According to ML-r2SCAN with HSE06 band edges, MgAu on 6H-SiC(000-1) (remark: this method failed a lab check) has an electron barrier of 1.8 eV.

At the ML-r2SCAN with HSE06 band edges level, ScRh3 on Si(110), with B segregated at the interface (remark: this method failed a lab check) shows an electron barrier of 0.6 eV.